Estimated by a model fitted to DFT

At the surrogate HSE06 level, one Au atom in place of a host Si atom with interstitial Fe as its nearest neighbour in 4H-SiC (space group P63mc) (remark: shallow levels aren't counted) shows a +1/0 ionization level above the VBM of 0.63 eV.
At the ML-predicted HSE06 level, the first-neighbour pair formed by one Sn atom in place of a host Zn atom and a single O vacancy in InGaZnO4 (space group P2/m) (an ordered alloy) shows a binding energy for E_F pinned at mid-gap of -0.99 eV.